Source of all values: a machine-learned model estimating the named method's output, not calculations or measurements. Some random noise has been added.

We consider the K(110)/TiN(110) (rock salt type) interface after the addition of 12.3 atoms of B per square nanometre (remark: not checked against measurements), for which the ML-r2SCAN meta-GGA work of separation (relaxed separated slabs minus the joined interface, per unit area, with the impurity on its preferred side) is about 1.3 J/m².
For the Bi(0001)/MoN-terminated MoN(11-20) (δ-MoN type) interface after the addition of 1.2e15 atoms/cm² of N (remark: not checked against measurements), we find the ML-r2SCAN meta-GGA film-substrate work of separation (including relaxation, with the impurity remaining on the surface where it is more stable) to be 0.06 J/m².
Note that the ML-r2SCAN+rVV10 work of separation for an interface holding 4.1e14 atoms/cm² of N between Sb(0001) and Ta2C(01-11) (anti-CdI2 type) (remark: this method has passed no lab check, and failed one on pairs that react) is 0.5 J/m².
For an interface holding 4.8e14 B atoms per square centimetre between Li(110) and ZrN(001) (rock salt type) (remark: not checked against measurements), the film-substrate work of separation (including relaxation, with the impurity remaining on the surface where it is more stable) at the ML-r2SCAN meta-GGA level of theory is 1.7 J/m².
The ML-r2SCAN meta-GGA prediction for the work of separation after relaxation of an interface holding B at 1/4 monolayer coverage between Zn(0001) and Ti-terminated Ti2AlC(0001) (211 MAX type) (remark: not checked against measurements) is about 3.2 J/m².
For Ti(0001)/AlF3(01-12) (rhombohedral trifluoride type) with 0.90 ML of N between film and substrate (remark: not checked against measurements), the relaxed work of separation (cost per unit area of detaching the film, with the impurity on the more favourable face) expected from ML-r2SCAN meta-GGA is 1.0 J/m².
For the relaxed separation energy per unit area of the Ce(111)/Sr-terminated SrHfO3(101) (orthorhombic perovskite type) stack with H at 0.33 monolayer coverage between the layers (remark: not checked against measurements), ML-r2SCAN meta-GGA yields 1.2 J/m².
For TiSi-terminated Ti5Si3(10-11) (Mn5Si3 type) coated with Cu(001), with 13.1 H atoms per square nanometre at the boundary (remark: this method has passed no lab check, and failed one on pairs that react), the ML-r2SCAN+rVV10 work of separation after relaxation is 2.2 J/m².
In the ML-r2SCAN meta-GGA description of the Cr(110)/ZrN(110) (rock salt type) junction incorporating Cl at a coverage of 0.12 ML (remark: not checked against measurements), the relaxed film-substrate work of separation is 1.6 J/m².
Going by ML-r2SCAN meta-GGA, the interfacial work of separation for Nb(110) on ZrO2(101) (tetragonal zirconia structure) with 4.4 atoms of F per square nanometre between them (remark: not checked against measurements) should be about 1.0 J/m².
Our ML-r2SCAN meta-GGA estimate of the relaxed separation work (lower of the values for leaving the impurity on the film or on the substrate) for a layer of In(101) on a substrate of Ta-terminated TaB2(0001) (aluminium diboride type) with 1.25 ML of N sandwiched between them (remark: not checked against measurements) is about 0.78 J/m².
[ML-r2SCAN meta-GGA] The relaxed work of separation (cost per unit area of detaching the film, with the impurity on the more favourable face) for a layer of Ag(001) on a substrate of Si-terminated V3Si(111) (A15 type) with C impurities at 5.3e14 cm⁻² sandwiched between them (remark: not checked against measurements) is about 1.5 J/m².
We consider Ir(111) on ZnO(10-10) (wurtzite type) with Cl impurities at 8.0e14 cm⁻² between them (remark: this method failed a lab check: a work of adhesion's change between two substrates), for which the ML-r2SCAN+rVV10 relaxed interfacial work of separation is 0.5 J/m².
For the Ni(111)/ZrSiO4(101) (zircon type) boundary decorated with 13.6 S atoms per square nanometre (remark: this method failed a lab check: a work of adhesion's change between two substrates), the work of separation at the ML-r2SCAN+rVV10 level of theory is 0.66 J/m².
We consider a layer of Co(0001) on a substrate of MgWO4(010) (wolframite type) with 7.3 atoms of N per square nanometre sandwiched between them (remark: not checked against measurements), for which the ML-r2SCAN meta-GGA relaxed film-substrate work of separation is 0.21 J/m².
